ML estimates for possibly hypothetical materials (not first-principles results):

Within ML-r2SCAN+rVV10 with HSE06 band edges, monolayer BiOI on Sn(101) (remark: this method failed a lab check) is found to have an n-type Schottky barrier of -0.37 eV.